Machine-learning estimates, not calculations

[estimated HSE06] 4H-SiC in P63mc, In on Si's site next to interstitial N: binding energy (positive if they attract) (In_Si(0) + N_i(+1) → In_Si–N_i(+1)) = 0.98 eV